Estimated by a model fitted to DFT

[estimated r2SCAN+rVV10] RuO2(110)/Li2Te(110) (remark: this method failed a lab check: work of separation): ideal work of separation (W_sep) = 1.5 J m-2
[estimated r2SCAN+rVV10] Fm-3m K2Pt(110) on Fm-3m PrN(100): ideal work of separation (W_sep) = 0.7 J m-2